Estimated by a model fitted to DFT

[ML-HSE06] θ-Al2O3 (C2/m), nearest-neighbor pair of Ti in place of one Al atom and Si on the Al site: charge-neutral pair binding energy = 1.2 eV
[ML-HSE06] low quartz (SiO2), interstitial Fe atom as a nearest neighbour of one Ge atom in place of a host Si atom: Fermi-level-dependent binding energy at mid-gap = 0.13 eV
[ML-predicted HSE06] baddeleyite (ZrO2), single Cl atom replacing O immediately neighbouring a single Hf atom replacing Zr: complex binding energy, Cl_O(+1) + Hf_Zr(0) → Cl_O–Hf_Zr(+1) = 0 eV
[estimated HSE06] monoclinic HfO2, nearest-neighbor pair of a Sr_Hf substitution and Al in place of one Hf atom: binding energy of the -3 complex = 0.22 eV
[ML-predicted HSE06] hexagonal BN, interstitial F atom in the first coordination shell of O substituting for N: energy released by the reaction O_N(+1) + F_i(-1) → O_N–F_i(0) = 2.54 eV
[ML-HSE06] rhombohedral LaAlO3, 1NN complex of the Hf-on-La substitution with Lu on the La sublattice: pair binding energy at total charge +1 = 0.09 eV
[ML-HSE06] 4H-SiC, In_Si substitutional defect as a nearest neighbour of interstitial H: binding energy, neutral complex from neutral partners = 3.17 eV
[surrogate HSE06] HfZrO4 (Pc), Na on Zr's site next to a vacancy of Zr, an ordered alloy: binding energy (positive if they attract) (Na_Zr(0) + v_Zr(0) → Na_Zr–v_Zr(0)) = 1.45 eV